crystal & symmetry & method & effective mass of electrons [mₑ] \\
\hline
thulium silver oxide TmAgO$_2$ & Pnma, No. 62 & ML-r2SCAN & 0.6 \\